Gallium on the selenium site in Nb₂Se₉ (P1̄) was studied in ML-r2SCAN+rVV10 with HSE06 band edges (remark: further charges may be stable), where its acceptor level (-1/0) below Ec equals 0.67 eV. NiCu4Zn3 (Immm) was studied in ML-r2SCAN, where its average imaginary part of the interband relative permittivity (800–2500 nm) equals 33.5. Within ML-r2SCAN, CsSmS2 (P63/mmc) is found to have a DOS effective mass md* of the conduction band of 1.18 m_0. A neutral copper vacancy defect in Cu₂HgGeSe₂O₂ (Fmm2) was studied in ML-r2SCAN, where its change in total supercell magnetisation on introducing a vacancy equals 0.003 μ_B.